Surrogate-model predictions

When N on Si's site next to interstitial O in 4H-SiC is calculated with ML-estimated HSE06, the fixed-charge binding energy for N_Si(+1) + O_i(0) → N_Si–O_i(+1) is 1.4 eV. We ran estimated HSE06 on the S_O-Sn_In complex in bixbyite In2O3 and found that its neutral binding energy is -0.02 eV. When W at a Hf site beside a Ta_Hf substitution in HfZrO4 (space group Pc) (an ordered alloy) is calculated with ML-HSE06, the stabilization energy of the pair in Ta_Hf(+1) + W_Hf(+1) → Ta_Hf–W_Hf(+2) is 0.05 eV. We ran surrogate HSE06 on the Se_O-V_O pair in monoclinic HfO2 and found that its stabilization energy of the pair in Se_O(0) + v_O(+2) → Se_O–v_O(+2) is 1.34 eV. When a Mn atom at an interstitial site beside a Nb atom occupying a Ga site in zinc-blende GaAs is calculated with ML-predicted HSE06, the binding energy (positive if they attract) (Fermi level at the conduction band's bottom) is 0.55 eV. When Ge at an Al site paired with Te replacing a N atom in wurtzite AlN (space group P63mc) is calculated with ML-predicted HSE06, the E_B (neutral) is 2.6 eV. When the 1NN complex of substitutional Na on the Mg site with one La atom in place of a host Mg atom in MgO (space group Fm-3m) is calculated with estimated HSE06, the binding energy of the pair in charge state 0 is 0.43 eV. When a complex of the N interstitial and substitutional Sn on the Ga site at nearest-neighbour separation in wurtzite GaN is calculated with surrogate HSE06, the binding energy (positive if they attract) (Sn_Ga(+1) + N_i(+1) → Sn_Ga–N_i(+2)) is -0.98 eV. When a complex of As substituting for O and Y substituting for Ti in rutile TiO2 is calculated with surrogate HSE06, the pair binding energy (As_O(+1) + Y_Ti(-1) → As_O–Y_Ti(0)) is 0.19 eV. When the C_Al-Be_i complex in theta-Al2O3 is calculated with estimated HSE06, the binding energy in the neutral charge state is 4.11 eV. When interstitial Cl as a nearest neighbour of the Cr_i defect in diamond cubic Si (space group Fd-3m) is calculated with estimated HSE06, the binding energy (Fermi level at the valence band's top) is 0.14 eV. We ran ML-predicted HSE06 on the first-neighbour pair formed by C on the N sublattice and an interstitial Cl atom in cubic BN and found that its charge-neutral pair binding energy is 4.88 eV.